Estimates, from a fitted model

# ML-estimated point of fusion [K]; ML-estimated mean atomic volume [Å³]
Cs3Dy2Br9 = 1085 36.6
ZrCu2 = 1314 15.29
Pb0.84Cd0.16F2 = 1006 16.28
SbY3O6 = 1934 14.82
Tm2PI6Cl5 = 597 36.1
SiCuPt = 1232 13.51
RhBr2 = 773 24.6
BiSeCl (bismuth selenochloride) = 804 27.4
H3I2Cl = 218 26.4
HoNb2 = 1813 21.5
NdB3 = 2829 12.10
Ag3NdCl6 (Fm-3m) = 757 24.7
EuCdGeTe4 = 1008 32.8
Ce0.31Yb0.69O1.8 = 2464 13.40
BaGa2SnS6 = 1281 24.4
CsPb2I5 = 717 42.8
CrBi2 = 843 24.8
Hf6N5 = 3050 12.52
VGePd = 1438 14.63
FeMgF4 = 1315 11.66
BaCe4Te6Se = 1807 33.2
Rb26Ni8Sn9 = 745 44.0
Cu(HF2)2 = 542 10.22